Estimates for ideal, clean interfaces

Q: What does surrogate r²SCAN+rVV10 give for the cubic Ir(100)/B2 NdZn(100) interface?
A: The work of separation is 4.7 J/m².

Task: estimate the surrogate r²SCAN+rVV10 result for the delafossite PtCoO2(0001)/hexagonal NbSi2(0001) interface.
Answer: work of separation 6.3 J/m²

Task: estimate the surrogate r²SCAN+rVV10 result for the cubic LaMg(110)/NaCl-type KH(110) interface (remark: this method failed a lab check: work of separation).
Answer: work of separation 0.9 J/m²

Task: estimate the surrogate r²SCAN+rVV10 result for R-3 BiI3(0001) on R-3m Bi2Te3(0001).
Answer: work of separation 0.2 J/m²

Task: estimate the surrogate r²SCAN+rVV10 result for the FeB-type TiB(001)/tetragonal Mo3B2(201) interface.
Answer: work of separation 5 J/m²

Q: What does surrogate r²SCAN+rVV10 give for the tetragonal TiAl(101)/Cu3Au-type VIr3(110) interface?
A: The work of separation is 5.1 J/m².

Q: What does surrogate r²SCAN+rVV10 give for the orthorhombic TiSi(210)/CsCl-type YAg(110) interface?
A: The work of separation is 2.3 J/m².

Q: What does surrogate r²SCAN+rVV10 give for the tetragonal YB4(110)/face-centered cubic Rh(111) interface?
A: The work of separation is 4.2 J/m².